Predictions of a model fitted to DFT (not simulated directly)

| crystal | theory | remark | result |
|---|---|---|---|
| scheelite-type CaMoO4(112) with a NiAl(110) overlayer | ML-r²SCAN+rVV10 with HSE06 band edges | - | n-type SBH 0.59 eV |
| glassy yttrium silicon titanium oxynitride (Y0.57Si0.33Ti0.1O1.356N0.239) | ML-DFT-r2SCAN | a learned potential made the glass | estimated band gap Eg including band-tail states 2.95 eV |